Neural-network predictions for materials that may not exist

ML-r²SCAN+rVV10 shifted to the HSE06 gap run on triclinic C13H11ClO5 (space group P-1) finished: refractive index n (λ → ∞) = 1.80
ML-r²SCAN+rVV10 shifted to the HSE06 gap run on triclinic BiBrCuH7Zn7 (space group P1) finished: refractive index n (λ → ∞) = 2.71
ML-r²SCAN shifted to the HSE06 gap run on monoclinic Cr2EuKO8 (space group C2/m) finished: refractive index n (λ → ∞) = 1.86
ML-r²SCAN+rVV10 shifted to the HSE06 gap run on trigonal NpPbS4Tl2 (space group P-3m1) finished: refractive index n (λ → ∞) = 2.86
ML-r²SCAN+U shifted to the HSE06 gap run on triclinic Ca3FeMgNaO14Si4 (space group P1) finished: refractive index n (λ → ∞) = 1.66
ML-r²SCAN+U shifted to the HSE06 gap run on rhombohedral F6PaZn (space group R-3) finished: refractive index n (λ → ∞) = 1.484
ML-r²SCAN shifted to the HSE06 gap run on cubic AsClNa6O5 (space group F-43m) finished: refractive index n (λ → ∞) = 1.568
ML-r²SCAN shifted to the HSE06 gap run on monoclinic Li2O4TiZn (space group Pc) finished: refractive index n (λ → ∞) = 1.83
ML-r²SCAN+rVV10 shifted to the HSE06 gap run on triclinic C20H18Cl4O12Se2 (space group P-1) finished: refractive index n (λ → ∞) = 1.84
ML-r²SCAN+U shifted to the HSE06 gap run on trigonal AlCa2Co2I11 (space group P3_2) finished: refractive index n (λ → ∞) = 2.01
ML-r²SCAN shifted to the HSE06 gap run on trigonal Cs2F7Hg2Rb (space group P3) finished: refractive index n (λ → ∞) = 1.60
ML-r²SCAN+U shifted to the HSE06 gap run on trigonal I6Mn15O20 (space group P3m1) finished: refractive index n (λ → ∞) = 2.38
ML-r²SCAN shifted to the HSE06 gap run on BaZrNb2SeO9 (space group P-31c) finished: refractive index n (λ → ∞) = 2.07
ML-r²SCAN+rVV10 shifted to the HSE06 gap run on trigonal Cl6K2LiRh (space group P-3m1) finished: refractive index n (λ → ∞) = 1.81
ML-r²SCAN shifted to the HSE06 gap + spin-orbit coupling run on trigonal MgNpSe6Y (space group P-31c) finished: refractive index n (λ → ∞) = 3.10
ML-r²SCAN+U shifted to the HSE06 gap run on cubic CoGd10Mo4NO24 (space group F-43m) finished: refractive index n (λ → ∞) = 2.26